Machine-learning estimates, not calculations

{"compound": "Pm-3m TiIr3(110) on R-3m SmSI(0001)", "method": "ML-r²SCAN+rVV10", "remark": "this method failed a lab check: work of separation", "work of separation [J/m2]": 0.9}
{"compound": "Fm-3m CeO2(110) on R3m InSe(0001)", "method": "ML-r²SCAN+rVV10", "work of separation [J/m2]": 0.34}
{"compound": "ZnO (11-20) (P6_3mc)/Cs2S (001) (Pnma) stack", "method": "ML-r²SCAN+rVV10", "work of separation [J/m2]": 0.63}
{"compound": "Ba2BiSbO6 (11-20) (R-3)/B6P (10-11) (R-3m) stack", "method": "ML-r²SCAN+rVV10", "work of separation [J/m2]": 2.96}
{"compound": "Pt (111) (Fm-3m)/HoAs (100) (Fm-3m) stack", "method": "ML-r²SCAN+rVV10", "work of separation [J/m2]": 2.91}
{"compound": "Fe (110) on a C-ended antiperovskite-type Ti3AlC (111) substrate", "method": "ML-r²SCAN+rVV10", "remark": "this method has passed no lab check, and failed one on pairs that react", "work of separation [J/m2]": 4.77}
{"compound": "NbRu (101) (P4/mmm)/FeSi (100) (P2_13) stack", "method": "ML-r²SCAN+rVV10", "remark": "this method failed a lab check: work of separation", "work of separation [J/m2]": 4.88}
{"compound": "AuZn (100) (Pm-3m)/In (110) (I4/mmm) stack", "method": "ML-r²SCAN+rVV10", "work of separation [J/m2]": 1.7}
{"compound": "LaRu2 (110) (Fd-3m)/CaF2 (110) (Fm-3m) stack", "method": "ML-r²SCAN+rVV10", "remark": "this method failed a lab check: work of separation", "work of separation [J/m2]": 1.04}
{"compound": "Ag2O (110) (Pn-3m)/Sc2Te3 (001) (Fddd) stack", "method": "ML-r²SCAN+rVV10", "work of separation [J/m2]": 1.53}
{"compound": "In (101) (I4/mmm)/NiSi (001) (Pnma) stack", "method": "ML-r²SCAN+rVV10", "work of separation [J/m2]": 1.67}
{"compound": "YSi2 (10-10) (P6/mmm)/Pd3Te2 (110) (Cmcm) stack", "method": "ML-r²SCAN+rVV10", "work of separation [J/m2]": 2.55}
{"compound": "P63/mcm Zr5Al3C(10-10) on Fm-3m Co2FeAl(110)", "method": "ML-r²SCAN+rVV10", "work of separation [J/m2]": 3.8}
{"compound": "ZrRh3 (110) (Pm-3m)/MoO2 (100) (P2_1/c) stack", "method": "ML-r²SCAN+rVV10", "work of separation [J/m2]": 2.3}
{"compound": "HoTl (110) (Pm-3m)/TaC (100) (Fm-3m) stack", "method": "ML-r²SCAN+rVV10", "work of separation [J/m2]": 2.12}
{"compound": "Pnma Ni2Si(001) on Cmcm ScSi(010)", "method": "ML-r²SCAN+rVV10", "work of separation [J/m2]": 3.47}
{"compound": "IrGe (001) (Pnma)/YSi2 (10-11) (P6/mmm) stack", "method": "ML-r²SCAN+rVV10", "work of separation [J/m2]": 2.6}
{"compound": "R-3m CuRhO2(10-14) on Pnma TaVO5(010)", "method": "ML-r²SCAN+rVV10", "work of separation [J/m2]": 1.32}
{"compound": "Fm-3m Th(100) on P-1 HfZrO4(001) [baddeleyite (001)]", "method": "ML-r²SCAN+rVV10", "remark": "this method failed a lab check: work of separation", "work of separation [J/m2]": 2.41}
{"compound": "NiMnSb (100) (F-43m)/Ti8C5 (01-12) (R-3m) stack", "method": "ML-r²SCAN+rVV10", "work of separation [J/m2]": 3.33}
{"compound": "Ti (0001) (P6_3/mmc)/LaSn3 (100) (Pm-3m) stack", "method": "ML-r²SCAN+rVV10", "work of separation [J/m2]": 3.01}
{"compound": "BaMoO4 (001) (I4_1/a)/ZnAl2O4 (100) (Fd-3m) stack", "method": "ML-r²SCAN+rVV10", "work of separation [J/m2]": 1.95}
{"compound": "Im-3m Nb(110) on R-3c GaF3(01-12)", "method": "ML-r²SCAN+rVV10", "remark": "this method failed a lab check: work of separation", "work of separation [J/m2]": 2.03}
{"compound": "VB (010) (Cmcm)/TiSi (110) (Pnma) stack", "method": "ML-r²SCAN+rVV10", "work of separation [J/m2]": 4.01}
{"compound": "Tm (0001) (P6_3/mmc)/NbB (111) (Cmcm) stack", "method": "ML-r²SCAN+rVV10", "work of separation [J/m2]": 3.55}
{"compound": "TiSi2 (111) (Fddd)/RhTe (10-11) (P6_3/mmc) stack", "method": "ML-r²SCAN+rVV10", "work of separation [J/m2]": 2.54}
{"compound": "ErMg (111) (Pm-3m)/Al2O3 (01-12) (R-3c) stack", "method": "ML-r²SCAN+rVV10", "remark": "this method failed a lab check: work of separation", "work of separation [J/m2]": 2}
{"compound": "ZrH2 (112) (I4/mmm)/HfO2 (10-1) (P2_1/c) stack", "method": "ML-r²SCAN+rVV10", "remark": "this method failed a lab check: work of separation", "work of separation [J/m2]": 2.38}
{"compound": "Mo (110) (Im-3m)/FePt (001) (P4/mmm) stack", "method": "ML-r²SCAN+rVV10", "work of separation [J/m2]": 5.35}
{"compound": "SrTiO3 (110) (Pm-3m)/InS (010) (Pnnm) stack", "method": "ML-r²SCAN+rVV10", "work of separation [J/m2]": 0.86}
{"compound": "Al (001) on a Fe2P-type Pd2Si (11−21) substrate", "method": "ML-r²SCAN+rVV10", "remark": "this method has passed no lab check, and failed one on pairs that react", "work of separation [J/m2]": 2.71}
{"compound": "PtSe2 (0001) (P-3m1)/Hf3Al3C5 (0001) (P6_3/mmc) stack", "method": "ML-r²SCAN+rVV10", "work of separation [J/m2]": 1.76}